A fitted model's guesses for known or invented materials:

SrCaTeO (Pm3̄m) (T = 300 K) was studied in ML-r2SCAN+rVV10, where its isotopically pure lattice thermal conductivity equals 5 W/(m K). Within ML-DFT-r2SCAN, La₅Sc₁₅Ag₄Se₈S₂₄ (P1) (temperature: 300) is found to have a mean lattice thermal conductivity with one isotope of each element at 300 K by the Boltzmann equation in r2SCAN of 1.0 W/(m K). SiBr₃ (hexabromodisilane) (P6₃/mcm) (T = 300 K) was studied in ML-r2SCAN+U+rVV10, where its isotopically pure lattice thermal conductivity equals 1.0 W/(m K). Within ML-DFT-r2SCAN, Y₂SiO₅ (yttrium orthosilicate) (P2₁3) is found to have a mean lattice thermal conductivity with one isotope of each element at 300 K by the Boltzmann equation in r2SCAN of 2.3 W/(m K). Within ML-DFT-r2SCAN, Ca₂OSe (I4̄2d) (T = 300 K) is found to have an isotopically pure lattice thermal conductivity of 5 W/(m K). Within ML-DFT-r2SCAN, Li2C2 (P-42m) is found to have a mean lattice thermal conductivity with one isotope of each element at 300 K by the Boltzmann equation in r2SCAN of 9 W/(m K). Within ML-r2SCAN+U, SrNb₂O₆ (strontium metaniobate) (Amm2) (T = 300 K) is found to have an isotopically pure lattice thermal conductivity of 4 W/(m K). Rb₂Zn₅Se₃S₃ (P6/mmm) was studied in ML-r2SCAN+rVV10, where its mean lattice thermal conductivity with one isotope of each element at 300 K by the Boltzmann equation in r2SCAN equals 2.2 W/(m K). LuAgTe2 (P-421m) (at 300 K) was studied in ML-r2SCAN+rVV10, where its isotopically pure lattice thermal conductivity equals 1.2 W/(m K). Within ML-r2SCAN+U, CuNi₃PtF₁₂ (P6̄2c) (T = 300 K) is found to have an isotopically pure lattice thermal conductivity of 4 W/(m K). Within ML-r2SCAN+rVV10, Gd₂PoS₂ (P3̄m1) is found to have a mean lattice thermal conductivity with one isotope of each element at 300 K by the Boltzmann equation in r2SCAN of 4 W/(m K). Within ML-DFT-r2SCAN, Rb₃BSbP (Cc) is found to have a mean lattice thermal conductivity with one isotope of each element at 300 K by the Boltzmann equation in r2SCAN of 0.4 W/(m K).